ML estimates for materials that may not exist (not calculations):

Ba₃YScO₆ (space group P3), hafnium substitutional on scandium | ML-r2SCAN with HSE06 band edges (remark: further charges may be stable) | (0/+) thermodynamic transition level above the valence band edge: 4.3 eV
amorphous B53Hf26Zn13Zr8 oxide | ML-r2SCAN (remark: a learned potential made the glass) | DC dielectric constant: 10
Sr2CuO3 (space group Immm), neutral Cu vacancy, Cu-rich | ML-r2SCAN | defect formation energy: 1.8 eV
glassy tantalum silicon titanium oxide (Ta₀.₄₈Si₀.₃₄Ti₀.₁₈O₂.₂₄) | ML-r2SCAN with HSE06's shift (remark: a learned potential made the glass; this method failed a lab check) | predicted Tauc optical gap: 4.6 eV